Compound	Functional	Remark	Work of separation W_sep [J/m²]
bilayer Mo3S4	ML-r²SCAN+rVV10	this method failed a lab check	0.384